Estimated by a model fitted to DFT

Within surrogate r2SCAN+rVV10, the P-3m1 Co2AlSi2(11-20)/Pm-3n V3Sn(100) interface is found to have a work of separation of 3.49 J/m².

the Cmcm MgTi2O5(110)/R-3m ScAlCO(01-12) interface was studied in surrogate r2SCAN+rVV10, where its work of separation equals 1.12 J/m².

Within surrogate r2SCAN+rVV10, the P6_3/mmc Hf(10-10)/Immm Ti3B4(001) interface is found to have a work of separation of 3.53 J/m².

the P-6m2 MoP(10-11)/P4/nmm NaMgAs(101) interface was studied in surrogate r2SCAN+rVV10 (remark: this method failed a lab check: work of separation), where its work of separation equals 1.42 J/m².

Within surrogate r2SCAN+rVV10, Im-3m Ir3Ge7(100) on P42/mnm MnO2(100) (remark: this method failed a lab check: work of separation) is found to have a work of separation of 1.59 J/m².

the P6_3/mmc Re(10-11)/P6_3/mmc Ru(0001) interface was studied in surrogate r2SCAN+rVV10, where its work of separation equals 5.83 J/m².

the Pm-3m RuAl(110)/I4_1md TaP(103) interface was studied in surrogate r2SCAN+rVV10, where its work of separation equals 3.75 J/m².

the Pnma NiSi(001)/Pmmn Cu3Al(001) interface was studied in surrogate r2SCAN+rVV10, where its work of separation equals 2.88 J/m².

Pm-3m TiIr3(111) on Fm-3m Pd(100) was studied in surrogate r2SCAN+rVV10, where its work of separation equals 4.45 J/m².

the Im-3m Ta(110)/R-3c Zr3O(10-11) interface was studied in surrogate r2SCAN+rVV10, where its work of separation equals 3.47 J/m².

Within surrogate r2SCAN+rVV10, the I4/mcm W2B(001)/Cmcm ScGe(010) interface is found to have a work of separation of 4.29 J/m².

the Fm-3m Ag(100)/Pm-3n Nb3Au(110) interface was studied in surrogate r2SCAN+rVV10, where its work of separation equals 2.93 J/m².

Within surrogate r2SCAN+rVV10, the F-43m BeSe(110)/Pnma Ca2GeO4(010) interface is found to have a work of separation of 1.48 J/m².

Fm-3m Yb(100) on P-1 CaGe2O5(010) was studied in surrogate r2SCAN+rVV10 (remark: this method failed a lab check: work of separation), where its work of separation equals 1.14 J/m².

the Cmcm NiB(111)/Pm-3m HfRu(111) interface was studied in surrogate r2SCAN+rVV10, where its work of separation equals 4.3 J/m².

Within surrogate r2SCAN+rVV10, P-62m TaN(10-11) on Pmmn Cu3Al(001) is found to have a work of separation of 2.38 J/m².

the C2/m TiO(20-1)/I4/m Ti4O5(101) interface was studied in surrogate r2SCAN+rVV10, where its work of separation equals 2.16 J/m².

Within surrogate r2SCAN+rVV10, the P-3m1 Zr5Te6(11-20)/Fm-3m Cs2SnCl6(110) interface (remark: this method failed a lab check: work of separation) is found to have a work of separation of 1.13 J/m².

Within surrogate r2SCAN+rVV10, the P4_2/mnm Ti2N(110)/Immm Sr2PdO3(001) interface (remark: this method failed a lab check: work of separation) is found to have a work of separation of 2.67 J/m².

the P-6m2 TaN(10-10)/Pnma LaYO3(001) interface was studied in surrogate r2SCAN+rVV10 (remark: this method failed a lab check: work of separation), where its work of separation equals 1.64 J/m².

the P2/c ZnWO4(110)/I-42d CuInSe2(101) interface was studied in surrogate r2SCAN+rVV10, where its work of separation equals 0.7 J/m².

Within surrogate r2SCAN+rVV10, the P-42_1c Pd4S(110)/P6_3/mmc Ti(10-10) interface is found to have a work of separation of 5.47 J/m².

the I4/mcm CuAl2(110)/Fddd TiGe2(111) interface was studied in surrogate r2SCAN+rVV10, where its work of separation equals 1.97 J/m².

Within surrogate r2SCAN+rVV10, the Au(001)–Li3PO4(110) interface (remark: this method failed a lab check: a work of adhesion's change between two substrates) is found to have a work of separation of 0.51 J/m².

Within surrogate r2SCAN+rVV10, the P6_3/mmc Ru(0001)/I-4 InPS4(100) interface (remark: this method failed a lab check: work of separation) is found to have a work of separation of 1.94 J/m².

Within surrogate r2SCAN+rVV10, the Im-3m Cs(100)/I-42d AgGaSe2(101) interface (remark: this method failed a lab check: work of separation) is found to have a work of separation of 1.12 J/m².

P4/mmm CoPt(001) on P3121 BeF2(10-10) was studied in surrogate r2SCAN+rVV10 (remark: this method failed a lab check: work of separation), where its work of separation equals 0.75 J/m².

the Immm Nb3B4(001)/I4/mcm BaTe2(101) interface was studied in surrogate r2SCAN+rVV10 (remark: this method failed a lab check: work of separation), where its work of separation equals 2.5 J/m².

Within surrogate r2SCAN+rVV10, the Pbcn W2C(010)/I4/mmm BaO2(110) interface (remark: this method failed a lab check: work of separation) is found to have a work of separation of 3.04 J/m².

R-3m PtTe(0001) on P-3m1 Mg3Sb2(0001) was studied in surrogate r2SCAN+rVV10 (remark: this method failed a lab check: work of separation), where its work of separation equals 0.69 J/m².

I4/mcm Cr5B3(001) on I-4 Zr3Te(110) was studied in surrogate r2SCAN+rVV10, where its work of separation equals 4.85 J/m².

Within surrogate r2SCAN+rVV10, the Pbcn W2C(010)/P6_3/mmc Be(0001) interface is found to have a work of separation of 4.52 J/m².